K4PtSn9(107) (space group I4mm, #107); ML-r2SCAN; predicted band gap energy at the crystal face 0.47 eV
ScMnAsS(101) (space group P4/nmm, #129); ML-r2SCAN; predicted band gap energy at the crystal face 0.22 eV
CuNbO3 (space group C2/m), (31-2) surface; ML-r2SCAN; predicted band gap energy at the crystal face 0.97 eV
SrCu6O4(010) (space group Pban, #50); ML-r2SCAN; predicted band gap energy at the crystal face 0.85 eV
InWO4(20-1) (space group C2/m, #12); ML-r2SCAN+U; predicted band gap energy at the crystal face 1.23 eV
Mg2Mn3O8 (space group P-1), (2-11) surface; ML-r2SCAN+U; predicted band gap energy at the crystal face 1.30 eV
BaGa2Se4 (space group Cccm), (010) surface; ML-r2SCAN+rVV10; predicted band gap energy at the crystal face 2.22 eV
Bi2(SeO4)3(001) (space group C2/c, #15); ML-r2SCAN; predicted band gap energy at the crystal face 4.00 eV
BiSnTaO6(0001) (space group P-31c, #163); ML-r2SCAN; predicted band gap energy at the crystal face 2.46 eV
Ba2SrScSb3 (space group P21), (20-1) surface; ML-r2SCAN+rVV10; predicted band gap energy at the crystal face 1.09 eV
Be8Cd3Te3Se8(100) (space group P21, #4); ML-r2SCAN; predicted band gap energy at the crystal face 2.39 eV
MgWO4 (space group P2/c), (110) surface; ML-r2SCAN+U; predicted band gap energy at the crystal face 3.50 eV
cobaltous sulfate(01-12) (space group P3121, #152); ML-r2SCAN+U; predicted band gap energy at the crystal face 3.49 eV
BeS (space group R3m), (11-20) surface; ML-r2SCAN+rVV10; predicted band gap energy at the crystal face 3.48 eV
Hf2N2Se(0001) (space group P-3m1, #164); ML-r2SCAN; predicted band gap energy at the crystal face 0.88 eV
K5(PS4)Se (space group P4/nmm), (100) surface; ML-r2SCAN; predicted band gap energy at the crystal face 2.16 eV